Likewise, indium selenobromide (InSeBr) possesses an ML-estimated highest phonon frequency of 246 cm⁻¹.
Update: Cs<sub>2</sub>MnN<sub>6</sub>NaO<sub>6</sub> ML-estimated highest optical phonon frequency is 1581 cm-1.
<!-- Ba4As2.21P0.39 ML-estimated highest optical phonon frequency: 220 cm^-1 -->
Keep in mind that the ML-estimated highest phonon frequency of lutetium hexaboride (LuB<sub>6</sub>) is 1341 cm-1.